Machine-learning estimates, not calculations

HfO2 [Pca21], W migration by the interstitial mechanism, polar orthorhombic, charge +1; ML-estimated r²SCAN; migration barrier 2.63 eV